Surrogate-model predictions for materials that may not exist (not first-principles results).

## Mg2Sb2S7 (space group C2/m), (100) slab, from the bulk band edges
ML-DFT-HSE06 results
IP: 6.88 eV